HfTiO4 in P2/c was studied in ML-r2SCAN+rVV10, where its vibrational free energy at 200 K equals 64 meV atom⁻¹.

tetragonal Al2HgTe4 in #82 was studied in ML-r2SCAN+rVV10, where its vibrational free energy at 200 K equals -8 meV atom⁻¹.

tetragonal Ni2YGe2 in #139 was studied in ML-r2SCAN, where its vibrational free energy at 200 K equals 9 meV atom⁻¹.

monoclinic CePO4Cl in #12 was studied in ML-r2SCAN, where its vibrational free energy at 200 K equals 62 meV atom⁻¹.